Values estimated by a neural network for materials that may not exist (not first-principles results)

[ML-r2SCAN shifted to the HSE06 gap] manganese orthosilicate olivine: estimated excess of the optical onset over the energy gap = 0.952 eV